These calculated values have been blurred a little, so none is exact

- SiC [F-43m], Au migration by the interstitial mechanism, 3C, charge +1: approximate DFT (r2SCAN) migration barrier for 3D diffusion 1.86 eV